ML estimates (not simulated directly).

Formula	Space group	System	Method	VBM depth below vacuum [eV]
BaSi2O5	Cmce	(133) surface, from the bulk band edges	ML-HSE	7.26
tetragonal FeVO4 (iron orthovanadate)	P42/mcm, #132	(102) face, from the bulk band edges	ML-r²SCAN	7.68